ML estimates for real and hypothetical materials.

monoclinic CLa4Ni2 (C2/m) / ML-r²SCAN / lowest plasma frequency 2.12 eV
rhombohedral Cu4Ge2Mn3 (R-3) / ML-r²SCAN / lowest plasma frequency 3.28 eV
tetragonal FeNi4Ti5 (P4/mmm) / ML-r²SCAN / lowest plasma frequency 3.19 eV
ScCu3Zn (I4mm) / ML-r²SCAN / lowest plasma frequency 5.02 eV
trigonal Al26Ga13Pt9 (P-3m1) / ML-r²SCAN / lowest plasma frequency 2.72 eV
tetragonal CoFe2Ru4Zn (P4/mmm) / ML-r²SCAN / lowest plasma frequency 3.02 eV
hexagonal Hf3Ti10Zr2 (P6/mmm) / ML-r²SCAN / lowest plasma frequency 2.08 eV
orthorhombic CoGe2IrMg2 (Ibam) / ML-r²SCAN / lowest plasma frequency 2.80 eV
orthorhombic Bi5Ga2Ni19Sr2 (Cmmm) / ML-r²SCAN / lowest plasma frequency 1.90 eV
tetragonal AgY3Zn2 (P4/mmm) / ML-r²SCAN / lowest plasma frequency 3.58 eV
monoclinic Pd3Sb2Sc (C2/m) / ML-r²SCAN / lowest plasma frequency 2.11 eV
rhombohedral Ru4YZr3 (R-3m) / ML-r²SCAN / lowest plasma frequency 4.96 eV
monoclinic Au4GaLaPd8Tm3 (C2/m) / ML-r²SCAN / lowest plasma frequency 2.87 eV
BaY2Ni4Ga2 (C2/m) / ML-r²SCAN / lowest plasma frequency 2.16 eV
orthorhombic Ga7SrZn5 (Imm2) / ML-r²SCAN / lowest plasma frequency 5.92 eV
tetragonal IrMgRu (I4mm) / ML-r²SCAN / lowest plasma frequency 3.50 eV